ML-r2SCAN+D3 predicts that a-Ge$_{0.27}$Sb$_{0.08}$Te$_{0.38}$S$_{0.27}$ (remark: a learned potential made the glass) has a predicted energy gap excluding band tails of 1.24 eV.
ML-HSE06 gives a-Si$_{0.42}$Sr$_{0.38}$Ta$_{0.2}$O$_{1.72}$ (remark: a learned potential made the glass) a predicted bandgap with tail states of 5.23 eV.
ML-r2SCAN gives amorphous silicon lanthanum oxynitride (La/(Si+La) = 0.18, N/(N+O) = 0.23) (remark: a learned potential made the glass) a predicted bandgap with tail states of 3.49 eV.
ML-r2SCAN+D3 predicts that amorphous Ge32As32Se36 (remark: a learned potential made the glass) has a predicted energy gap excluding band tails of 1.36 eV.
ML-r2SCAN+D3 gives a-Ga$_{0.46}$Si$_{0.05}$Sb$_{0.05}$Te$_{0.11}$Se$_{0.33}$ (remark: a learned potential made the glass) a predicted energy gap excluding band tails of 1.66 eV.
ML-HSE06 predicts that amorphous As64Ta36 oxynitride with 35% N (remark: a learned potential made the glass) has a predicted bandgap with tail states of 3.02 eV.
ML-r2SCAN gives amorphous SiO2–Ta2O5 (75 mol% SiO2, 25 mol% Ta2O5) (remark: a learned potential made the glass) a predicted bandgap with tail states of 4.08 eV.
ML-r2SCAN+D3 predicts that amorphous As49S51 (remark: a learned potential made the glass) has a predicted energy gap excluding band tails of 1.94 eV.
ML-HSE06 predicts that a-Al$_{0.64}$Y$_{0.21}$Si$_{0.15}$O$_{1.575}$ (remark: a learned potential made the glass) has a predicted bandgap with tail states of 5.42 eV.
ML-HSE06 predicts that amorphous Ge25As14Sb7S54 (remark: a learned potential made the glass) has a predicted energy gap excluding band tails of 2.41 eV.
ML-r2SCAN gives amorphous Ta50As50 oxide (remark: a learned potential made the glass) a predicted bandgap with tail states of 3.56 eV.
ML-HSE06 gives a-Si$_{0.54}$Y$_{0.46}$O$_{1.77}$ (remark: a learned potential made the glass) a predicted bandgap with tail states of 5.73 eV.
ML-r2SCAN predicts that amorphous silicon aluminum titanium oxynitride (Al/(Si+Al+Ti) = 0.2, Ti/(Si+Al+Ti) = 0.11, N/(N+O) = 0.3) (remark: a learned potential made the glass) has a predicted bandgap with tail states of 2.11 eV.
ML-HSE06 predicts that amorphous aluminum silicon yttrium oxynitride (Si/(Al+Si+Y) = 0.37, Y/(Al+Si+Y) = 0.25, N/(N+O) = 0.18) (remark: a learned potential made the glass) has a predicted bandgap with tail states of 4.60 eV.
ML-HSE06 predicts that amorphous silicon lanthanum oxynitride (La/(Si+La) = 0.4, N/(N+O) = 0.24) (remark: a learned potential made the glass) has a predicted bandgap with tail states of 4.47 eV.
ML-HSE06 predicts that amorphous As28Sb33Se39 (remark: a learned potential made the glass) has a predicted energy gap excluding band tails of 1.62 eV.
ML-HSE06 gives amorphous aluminum silicon titanium oxynitride (Si/(Al+Si+Ti) = 0.36, Ti/(Al+Si+Ti) = 0.12, N/(N+O) = 0.21) (remark: a learned potential made the glass) a predicted bandgap with tail states of 3.45 eV.
ML-HSE06 predicts that a-Ge$_{0.07}$As$_{0.41}$Te$_{0.17}$Se$_{0.35}$ (remark: a learned potential made the glass) has a predicted energy gap excluding band tails of 1.84 eV.
ML-HSE06 gives amorphous S37Sr25Mg23Al15 oxide (remark: a learned potential made the glass) a predicted bandgap with tail states of 5.42 eV.
ML-HSE06 gives amorphous S oxynitride with 5% N (remark: a learned potential made the glass) a predicted bandgap with tail states of 4.92 eV.
ML-HSE06 predicts that amorphous Si35Ta31Al22Sr12 oxide (remark: a learned potential made the glass) has a predicted bandgap with tail states of 5.09 eV.
ML-r2SCAN+D3 predicts that a-Si$_{0.13}$Se$_{0.75}$S$_{0.12}$ (remark: a learned potential made the glass) has a predicted energy gap excluding band tails of 1.83 eV.
ML-HSE06 gives amorphous Se76Mg24 oxide (remark: a learned potential made the glass) a predicted bandgap with tail states of 4.38 eV.
ML-HSE06 predicts that amorphous As49La39Sc12 oxynitride with 33% N (remark: a learned potential made the glass) has a predicted bandgap with tail states of 3.65 eV.